Estimates, from a fitted model

For each compound: ML-estimated band gap [eV]; ML-estimated highest optical mode frequency [cm⁻¹]; ML-estimated thermal conductivity [W/(m K)]
Ag2Bi2Se3Cl2 = 1.1, 211, 0.378
ordered MgSi0.5Ge0.5P2 (I-4, tetragonal) = 2.1, 469, 14.1
Cr4Ti(TeO)4 = 0.24, 553, 2.28
AgZn2In0.96Sc0.04S4 = 2.3, 351, 1.86
Sr3Sc3Sn12P3N26 = 2.3, 923, 4.82
Gd0.67Y0.33H3 (Fm-3m, cubic) = 2.5, 1578, 3.79
Sr0.35Ba0.65Sb2 = 0.47, 172, 0.72
AgZn2AlSe4 = 2.4, 364, 1.45
Ag3SBr0.25I0.75 = 1.0, 287, 0.220
LuBi2S4Cl = 1.4, 306, 0.71
Ba2GdInTe4.9S0.1 = 1.4, 206, 0.61
Na0.9K0.1Ge2N3 = 3.4, 913, 11.0
ZnH4C6N6 = 6.2, 3406, 2.34
CaHgSe2 = 1.8, 202, 0.89
HoNi0.828Mn0.092Sb = 0.36, 215, 4.71
K2In3AgO6 (C2/c, monoclinic) = 2.8, 607, 3.37
AgAs3S2O12 = 3.1, 1163, 1.65
CsCd6Ga9Se20 = 2.4, 265, 1.35
MgCu2SiO4 = 2.9, 954, 2.02
P2Sn3S8 (P213, cubic) = 2.4, 588, 1.06
Tl2InGa0.85Al0.15Te4 = 0.9, 261, 0.418
Zr2Nd0.5Bi1.5O7 (Fd-3m, cubic) = 3.3, 771, 1.18
Ag2GeTe2Se = 0.48, 256, 0.321
NaZnPS4 = 3.4, 560, 1.65